Machine-learning estimates, not calculations

Calculations on the B_Hf-Be_Hf pair in monoclinic HfO2 with ML-estimated HSE06 (remark: shallow levels aren't counted) yield a transition level above valence band (+2/+1) of 0.53 eV.
With ML-estimated HSE06, we obtain for a complex of a germanium vacancy and interstitial carbon in SiGe, ordered as zinc blende (the real alloy is random) (remark: shallow levels aren't counted) a transition level above valence band (+1/0) of 0.07 eV.